Machine-learning estimates, not calculations

Task: estimate the ML-HSE06 result for Fe at a Zn site next to Hf replacing a Ga atom in InGaZnO4 (P2/m) (an ordered alloy).
Answer: binding energy (positive if they attract) (Fe_Zn(+1) + Hf_Ga(+1) → Fe_Zn–Hf_Ga(+2)) -0.23 eV

Q: What does ML-estimated HSE06 give for the Cd_W-N_Se complex in 2H-WSe2 (P63/mmc)?
A: The complex binding energy, Cd_W(-2) + N_Se(-1) → Cd_W–N_Se(-3) is -0.61 eV.

Q: What does estimated HSE06 give for the nearest-neighbour pair of the Co_i defect and interstitial Na in diamond cubic Si (Fd-3m) (remark: shallow levels aren't counted)?
A: The location of ε(+2/+1) above the valence band edge is 0.71 eV.

Q: What does ML-HSE06 give for one Ti atom in place of a host Hf atom as a nearest neighbour of substitutional Ta on the Hf site in monoclinic HfO2 (P21/c)?
A: The fixed-charge binding energy (q = -3) is -0.31 eV.

Q: What does surrogate r2SCAN give for As_Ti with a neighbouring V_Ti [-3] in TiO2 (P42/mnm) (rutile)?
A: The hopping barrier for long-range diffusion is 1.8 eV.

Q: What does ML-HSE06 give for Be at a Si site next to substitutional Pt on the Si sublattice in 4H-SiC?
A: The binding energy (positive if they attract) (between neutral defects) is 1.13 eV.

Q: What does estimated HSE06 give for the O monovacancy next to a vacant O site in monoclinic ZrO2 (P21/c) (remark: shallow levels aren't counted)?
A: The CBM-referenced depth of ε(-1/-2) is 0.16 eV.

Q: What does ML-estimated HSE06 give for a complex of the Ga_Hf substitutional defect and substitutional Sc on the Hf site at nearest-neighbour separation in Hf0.5Zr0.5O2 in hafnia's polar orthorhombic form, with Hf and Zr in alternate (001) planes (remark: shallow levels aren't counted)?
A: The distance of the -2/-4 level below the conduction band is 0.17 eV.

Task: estimate the estimated HSE06 result for the Na_La substitutional defect as a nearest neighbour of one As atom in place of a host La atom in hexagonal La2O3 (remark: shallow levels aren't counted).
Answer: thermodynamic charge transition level (+2/0) from the valence band 1.04 eV

Q: What does ML-estimated HSE06 give for Ge on the Mg sublattice adjacent to an extra Na atom between lattice sites in MgO (Fm-3m)?
A: The complex binding energy, Ge_Mg(+2) + Na_i(+1) → Ge_Mg–Na_i(+3) is -0.7 eV.

Q: What does surrogate HSE06 give for Ga in place of one Sb atom next to P at a Sb site in zinc-blende GaSb (F-43m) (remark: shallow levels aren't counted)?
A: The E(-1/-2) − E_VBM is 0.26 eV.

Q: What does ML-estimated HSE06 give for a substitutional carbon impurity at the oxygen site paired with interstitial vanadium in tetragonal germanium dioxide?
A: The binding energy (positive if they attract) (C_O(+2) + vanadium_i(+3) → C_O–vanadium_i(+5)) is -0.38 eV.